We used a machine-learned model to estimate what the named method would give for every value below; these are not calculations or measurements. Some random noise has been added.

At the ML-estimated r2SCAN level, the segregation energy (best interface site versus semiconductor bulk, negative values favour pile-up) for the Na interstitial at the interface of amorphous HfO1.22N0.52 on SiGe(001) (remark: an idealized interface; a learned potential made the glass) is -3.1 eV.
Evaluating the binding energy (neutral pair relative to its separate neutral parts, positive if bound) for substitutional Bi on the Si site as a nearest neighbour of Nb at an interstitial site in SiGe (F-43m) with ML-estimated HSE06 gives 0.1 eV.
The ML-estimated HSE06 number for the defect-defect binding energy of the nearest-neighbour configuration of an extra Cr atom on the monolayer and Fe substituting for W in monolayer WS2 (remark: all defects neutral) is 4.10 eV.
Next is Ge occupying one Zr site and an extra Sc atom between lattice sites on neighbouring sites in monoclinic ZrO2 (remark: all defects neutral), where ML-estimated HSE06 puts the binding energy at about 2.9 eV.
In the ML-estimated HSE06 description of the Fe interstitial paired with the As_O substitutional defect at nearest-neighbour distance in quartz-type GeO2, the neutral complex binding energy is 3.1 eV.
According to ML-estimated HSE06, the binding energy for an interstitial C atom directly beside interstitial Zr in bulk 2H-WSe2 (remark: all defects neutral) equals 2.3 eV.
The short answer is that the ML-estimated HSE06 association energy (energy released on pairing, with all species neutral) for a single O atom replacing Ge paired with interstitial S at nearest-neighbour distance in SiGe, ordered as zinc blende (the real alloy is random) is about 3.23 eV.
If ML-estimated r2SCAN is used for a single Pd interstitial at the amorphous Zr0.8Sc0.2O1.9/Ge(001) interface (remark: an idealized interface; a learned potential made the glass), the resulting best-site segregation energy is about -0.53 eV.
The value we adopt for the ML-estimated r2SCAN segregation energy (dopant energy at the best interface site minus that inside the semiconductor) of an interstitial S atom at the interface of YSe (relaxed from COD 1538958) on Si(001) (remark: an idealized interface) is -3.9 eV.
With exchange and correlation described by ML-estimated HSE06, the complex binding energy (sum of the two neutral formation energies minus that of the neutral pair) for a complex of vanadium substituting for Ge and Pd on the Ge sublattice at nearest-neighbour separation in germanium is about 1.7 eV.
With exchange and correlation described by ML-estimated HSE06, the interstitial trapping energy for a single Fe interstitial held at the dopant-decorated vacancy S4V in Si (remark: all defects neutral) is 1.16 eV.
Note that the ML-estimated r2SCAN bulk-to-interface transfer energy (dopant energy at the best interface site minus that in the semiconductor) for ZrVSi on Si(001) with one Be atom in place of a host Si atom at the interface (remark: an idealized interface) is about -2.6 eV.
As for the Ni(111)/ZrO2(001) (baddeleyite structure) junction incorporating a sheet density of 8.7e14 H atoms per cm² (remark: this method failed a lab check: a work of adhesion's change between two substrates), the relaxed work of separation (cost per unit area of detaching the film, with the impurity on the more favourable face) with ML-estimated r2SCAN+rVV10 comes out at 0.7 J/m².
For a system consisting of interstitial Au at the plane of contact between amorphous Tm0.9Zn0.1O1.45 and Ge(001) (remark: an idealized interface; a learned potential made the glass), the ML-estimated r2SCAN segregation energy per atom (most stable interface position minus a position inside the semiconductor) is about -2.5 eV.
